These calculated values have been blurred a little, so none is exact

Task: estimate the approximate r2SCAN result for Sn_Zr with a neighbouring V_Zr in ZrN (rock-salt).
Answer: migration energy (in all three dimensions) 3.87 eV

Task: estimate the approximate HSE06 hybrid DFT result for interstitial vanadium diffusion in ordered zinc-blende SiGe in No. 216 (2+ charge state, unpaired electrons: 3).
Answer: 3D migration barrier 1.32 eV

Task: estimate the approximate HSE06 result for the +2 state of the Be interstitial in rutile GeO2.
Answer: energy barrier for diffusion (excluding formation) (along [0 0 1]) 1.24 eV

Task: estimate the approximate r2SCAN result for Cu_int in the +2 charge state in ZrO2 (tetragonal, unpaired electrons: 1) (remark: r2SCAN's barrier changed by +0.36 eV from the smaller supercell to the larger, so it may not be converged in the cell's size; With this defect the whole of the smaller supercell can distort from the tetragonal structure, and fall in r2SCAN by 0.7 eV; The lowest form's or the saddle's largest moves, in the smaller cell and then in HSE06, add up to over 0.8 Å, so HSE06's value is less sure).
Answer: migration enthalpy (in all three dimensions) 2.16 eV

Task: estimate the approximate HSE06 result for Zn atom at an interstitial site carrying total charge +2 in rhombohedral LaAlO3.
Answer: migration barrier (in all three dimensions) 0.72 eV

Task: estimate the approximate r2SCAN result for mobile interstitial Cu in the +1 charge state in monoclinic HfO2.
Answer: energy barrier for diffusion (excluding formation) (within the (1 0 0) plane) 1.89 eV

Task: estimate the approximate r2SCAN result for Cl atom at an interstitial site, q = -1 in CdTe in F-43m (zinc-blende).
Answer: diffusion barrier (in all three dimensions) 0.68 eV

Task: estimate the approximate r2SCAN result for Ru migration by the interstitial mechanism in Al2O3 in R-3c (corundum, charge +1, unpaired electrons: 1).
Answer: activation energy for migration (within the (0 0 1) plane) 2.87 eV

Q: What does approximate HSE06 give for Zn migration by the interstitial mechanism in MoS2 in P63/mmc (bulk 2H, charge 0)?
A: The kinetic barrier to long-range diffusion (within the (0 0 1) plane) is 0.62 eV.

Task: estimate the approximate HSE06 result for Au(i) [+1] in Ga2O3 in C2/m (β-phase).
Answer: activation energy for migration (along [0 1 0]) 1.17 eV

Task: estimate the approximate r2SCAN result for Co in interstitial configuration in the 0 charge state in GaP (zinc-blende, unpaired electrons: 1) (remark: The search reached its limit of time before it had tried every likely hop, so a lower path is likelier than usual).
Answer: migration barrier (in all three dimensions) 0.39 eV

Task: estimate the approximate r2SCAN result for mobile interstitial Ta in the +2 charge state in Y2O3 in Ia-3 (bixbyite, unpaired electrons: 3) (remark: If the spin changes on the way, to 1 unpaired electrons, the barrier in r2SCAN could be as low as 2.12 eV; If the spin changes on the way, to 1 unpaired electrons, the barrier in HSE06 could be as low as 2.26 eV).
Answer: diffusion barrier (in all three dimensions) 2.39 eV

Q: What does approximate HSE06 give for Cu interstitial in the +2 charge state in tetragonal SrTiO3 (unpaired electrons: 1)?
A: The migration energy (in all three dimensions) is 1.67 eV.

Q: What does approximate r2SCAN give for the interstitial Hf atom, q = +2 in MgO in Fm-3m (rock-salt, unpaired electrons: 2) (remark: If the spin changes on the way, to 0 unpaired electrons, the barrier in r2SCAN could be as low as 0.82 eV; If the spin changes on the way, to 0 unpaired electrons, the barrier in HSE06 could be as low as 0.78 eV)?
A: The migration energy (in all three dimensions) is 1.57 eV.

Task: estimate the approximate r2SCAN result for the +4 state of Hf interstitial in bixbyite In2O3 (remark: In r2SCAN a form with the displaced host atom further from the guest, or the host further rearranged, lies up to 0.9 eV below the lowest compact form).
Answer: migration enthalpy (in all three dimensions) 1.57 eV

Task: estimate the approximate r2SCAN result for Sn on B moving with a neighbouring V_B in the -2 charge state in cubic BN.
Answer: migration enthalpy (in all three dimensions) 3.81 eV

Q: What does approximate r2SCAN give for Ga on Sn moving with a neighbouring V_Sn, q = -5 in SnO2 in P42/mnm (rutile) (remark: r2SCAN's barrier changed by -0.32 eV from the smaller supercell to the larger, so it may not be converged in the cell's size; The guest and the vacancy have formal charges of one sign, so they may repel, and be kept together only by the definition)?
A: The migration barrier (along [0 0 1]) is 1.71 eV.

Task: estimate the approximate HSE06 result for interstitial As [-1] in Y3Al5O12 (garnet) (remark: In r2SCAN a form with the displaced host atom further from the guest, or the host further rearranged, lies up to 0.4 eV below the lowest compact form; The lowest form's or the saddle's largest moves, in the smaller cell and then in HSE06, add up to over 0.8 Å, so HSE06's value is less sure).
Answer: diffusion barrier (in all three dimensions) 1.3 eV

Q: What does approximate r2SCAN give for Pt_Ni bound to a nearest-neighbour Ni vacancy in NiSi in Pnma (orthorhombic)?
A: The kinetic barrier to long-range diffusion (along [0 1 0]) is 2.88 eV.

Q: What does approximate r2SCAN give for S migration by the vacancy mechanism in TiO2 in P42/mnm (rutile, on O's site, paired with a vacancy of O, charge +2)?
A: The kinetic barrier to long-range diffusion (within the (0 0 1) plane) is 2.15 eV.

Q: What does approximate r2SCAN give for W atom at an interstitial site carrying total charge +2 in wurtzite GaN (unpaired electrons: 2)?
A: The hopping barrier for long-range diffusion (within the (0 0 1) plane) is 1.02 eV.

Task: estimate the approximate r2SCAN result for the 0 state of Sn_Si + V_Si complex in Si (diamond-cubic) (remark: In r2SCAN, at the lowest form, the triplet lies only +0.04 eV from the closed shell before it relaxes, and it has a path only in the smaller cell).
Answer: long-range migration barrier (in all three dimensions) 1.88 eV

Q: What does approximate HSE06 give for interstitial B in the +3 charge state in zinc-blende InP (remark: The lowest form's or the saddle's largest moves, in the smaller cell and then in HSE06, add up to over 0.8 Å, so HSE06's value is less sure)?
A: The migration energy (in all three dimensions) is 1.6 eV.

Q: What does approximate r2SCAN give for the +4 state of Ti in interstitial configuration in Sc2O3 (bixbyite) (remark: r2SCAN's barrier changed by -0.44 eV from the smaller supercell to the larger, so it may not be converged in the cell's size; In r2SCAN a form with the displaced host atom further from the guest, or the host further rearranged, lies up to 0.1 eV below the lowest compact form)?
A: The activation energy for migration (in all three dimensions) is 1.63 eV.